ML-r2SCAN+rVV10 predicts that CsCl-type NdCd(100) on top of tetragonal Ba<sub>3</sub>TiS<sub>5</sub>(001) (remark: this method failed a lab check) has a work of separation per unit area of 1.21 J m-2.
ML-r2SCAN+rVV10 gives Pnnm PtGe2(010) on P4/mmm MnPt(001) (remark: this method failed a lab check) a work of separation per unit area of 3.02 J m-2.
ML-r2SCAN+rVV10 gives hexagonal In<sub>2</sub>Se<sub>3</sub>(10-10) on top of tetragonal Cu<sub>2</sub>ZnGeSe<sub>4</sub>(101) (remark: this method failed a lab check) a work of separation per unit area of 0.64 J m-2.
ML-r2SCAN+rVV10 predicts that P42/mbc PdSe(100) on Cmcm InI(010) (remark: this method failed a lab check) has a work of separation per unit area of 0.67 J m-2.
ML-r2SCAN+rVV10 gives orthorhombic IrGe(011) on top of defect chalcopyrite ZnAl<sub>2</sub>Se<sub>4</sub>(001) (remark: this method failed a lab check) a work of separation per unit area of 1.06 J m-2.
ML-r2SCAN+rVV10 predicts that tetragonal NbP(001) on top of wurtz-stannite AgCd<sub>2</sub>GaS<sub>4</sub>(110) (remark: this method failed a lab check) has a work of separation per unit area of 2.32 J m-2.
ML-r2SCAN+rVV10 predicts that orthorhombic Si<sub>2</sub>N<sub>2</sub>O(100) on top of CsCl-type PrHg(110) (remark: this method failed a lab check) has a work of separation per unit area of 3.04 J m-2.
ML-r2SCAN+rVV10 predicts that cubic SrTiO<sub>3</sub>(100) on top of rhombohedral BaSiF<sub>6</sub>(10-10) (remark: this method failed a lab check) has a work of separation per unit area of 0.67 J m-2.